Estimated by a model fitted to DFT

[ML-estimated r2SCAN+rVV10] Bi4Se3(0001) deposited on Al2TiO5(011) (remark: this method failed a lab check: work of separation): work of separation = 0.25 J/m²
[ML-estimated r2SCAN+rVV10] Al5C3N(0001) deposited on GeS(100): work of separation = 0.47 J/m²
[ML-estimated r2SCAN+rVV10] Ni3P(110) deposited on LuNiSb(110) (remark: this method failed a lab check: work of separation): work of separation = 2.4 J/m²
[ML-estimated r2SCAN+rVV10] P63/mmc Ti(0001) on P63mc ZnS(0001)A [4H polytype] (remark: this method failed a lab check: work of separation): work of separation = 2.53 J/m²
[ML-estimated r2SCAN+rVV10] LaPt2(111) deposited on WN(0001): work of separation = 4.81 J/m²
[ML-estimated r2SCAN+rVV10] In(101) on WO2(100) (tugarinovite structure) (remark: this method has passed no lab check, and failed one on pairs that react): work of separation = 0.95 J/m²
[ML-estimated r2SCAN+rVV10] TaAs2(10-1) deposited on Hf3AlN(010): work of separation = 3.89 J/m²
[ML-estimated r2SCAN+rVV10] F-43m GaSb(110) on P42/nmc HgI2(001): work of separation = 0.17 J/m²